Rough figures, taken from calculations and perturbed at random.

Applied to B replacing Ge or Si at the interface between Ge and the Si(110) substrate (1.59×10¹⁴ per cm²), approximate HSE gives the energy with respect to the main interfacial site when replacing Ge in the germanium interior as -0.09 eV.
The approximate r²SCAN data give the substitutional impurity energy on the arsenic site in the bulk region of GaAs, referenced to the principal interface site for Te replacing As or P at the interface of In0.5Ga0.5P grown on GaAs(001) (1.56×10¹⁴ per cm²) as 0.0 eV.
In approximate HSE, the substitutional impurity energy on the gallium site in the bulk region of Al0.5Ga0.5As, referenced to the principal interface site associated with Zn replacing Al or Ga at the interface of Al0.5Ga0.5As grown on GaAs(001) (1.56×10¹⁴ per cm²) is about 0.14 eV.
This section concerns Mg replacing Ge or Si at the interface between Ge and the Si(111) substrate (1.95×10¹⁴ per cm²), whose energy with respect to the main interfacial site when replacing Ge in the germanium interior in approximate r²SCAN is -0.03 eV.
What does approximate r²SCAN give for the energy at the substitutional site in the sixth Ge atomic layer relative to the main interface site of the Si0.5Ge0.5/Ge(001) heterojunction with an interfacial Ge or Si atom replaced by Pb (1.55×10¹⁴ per cm²) (remark: the alloy is an ordered stand-in)? 0.05 eV.
Within approximate HSE, the energy for Ge-site substitution in the second atomic layer of Ge with respect to the main interfacial site for Be replacing Ge or Si at the interface between Ge and the Si(110) substrate (1.59×10¹⁴ per cm²) comes to about 0.04 eV.
The value we adopt for the approximate r²SCAN energy with respect to the main interfacial site when replacing Si in the silicon interior of the Si0.5Ge0.5/Si(110) heterojunction with Sb on an interfacial Ge or Si site (1.19×10¹⁴ per cm²) (remark: the alloy is an ordered stand-in) is about -0.07 eV.
With exchange and correlation described by approximate r²SCAN, the substitutional impurity energy on the nitrogen site in the bulk region of In0.25Ga0.75N, referenced to the principal interface site for C_N at the In0.25Ga0.75N/GaN(0001) interface (2.85×10¹⁴ per cm²) is about -0.06 eV.
The approximate HSE data give the substitutional impurity energy on the silicon site in the bulk region of Si0.25Ge0.75, referenced to the principal interface site for substitutional B on Ge or Si sites at the Ge/Si0.25Ge0.75(001) interface (1.59×10¹⁴ per cm²) (remark: the alloy is an ordered stand-in) as about 0.1 eV.
Turning to B replacing Ge or Si at the interface between Ge and the Si(001) substrate (1.69×10¹⁴ per cm²), the approximate r²SCAN energy for Si-site substitution in the second atomic layer of Si with respect to the main interfacial site amounts to about 0.07 eV.
Note on interstitial Li at the Si0.5Ge0.5/Si(001) interface (1.69×10¹⁴ per cm²) (remark: the alloy is an ordered stand-in): relative energy of an interstitial in the bulk of Si0.5Ge0.5 (main interface site as zero) with approximate HSE is 0.0 eV.
According to approximate HSE, the dopant energy on the Ge lattice site in the second Si0.5Ge0.5 atomic layer from the interface, relative to the primary interface site for Sb in place of Ge or Si at the interface of Si0.5Ge0.5 on Ge(001) (1.55×10¹⁴ per cm²) (remark: the alloy is an ordered stand-in) equals about -0.01 eV.
